Estimated by a model fitted to DFT

Crystal & Method & Remark & Result \\
\hline
I23 Bi12SiO20(100) on P42/nmc HfO2(001) & surrogate r2SCAN+rVV10 & - & work of separation per unit area 1.46 J m⁻² \\
film of CrSi2-type NbGe₂ (101̄1) on hexagonal Nb₃Te₄ (101̄0) & surrogate r2SCAN+rVV10 & - & work of separation per unit area 1.38 J m⁻² \\
film of hexagonal AuSn (0001) on high-temperature BaGeO₃ (001) & surrogate r2SCAN+rVV10 & this method failed a lab check: work of separation & work of separation per unit area 0.46 J m⁻² \\
Ni (001) on a Ta₂C (011̄1) substrate & surrogate r2SCAN+rVV10 & this method has passed no lab check, and failed one on pairs that react & interface separation energy 4.46 J m⁻² \\
film of orthorhombic AuSn₄ (001) on orthorhombic Zr₃AlN (001) & surrogate r2SCAN+rVV10 & - & work of separation per unit area 2.11 J m⁻² \\
film of hexagonal LaZn₅ (0001) on cubic AgCl (100) & surrogate r2SCAN+rVV10 & this method failed a lab check: work of separation & work of separation per unit area 1.38 J m⁻² \\
film of cubic Nb₃Pt (111) on monoclinic TaSb₂ (101̄) & surrogate r2SCAN+rVV10 & - & work of separation per unit area 2.74 J m⁻² \\
film of hexagonal AlN (112̄0) on rhombohedral MgB₉N (0001) & surrogate r2SCAN+rVV10 & - & work of separation per unit area 2.4 J m⁻² \\
film of rhombohedral InF₃ (011̄2) on orthorhombic Ge₂ON₂ (100) & surrogate r2SCAN+rVV10 & - & work of separation per unit area 2.7 J m⁻² \\
film of tetragonal InBi (001) on tetragonal CuAl₂ (101) & surrogate r2SCAN+rVV10 & - & work of separation per unit area 0.81 J m⁻² \\
film of orthorhombic CoB (110) on tetragonal Cu₂CdSnS₄ (001) & surrogate r2SCAN+rVV10 & this method failed a lab check: work of separation & work of separation per unit area 1.46 J m⁻² \\
C2/m Pt3Si(10-1) on Im-3m W(110) & surrogate r2SCAN+rVV10 & - & work of separation per unit area 4.55 J m⁻² \\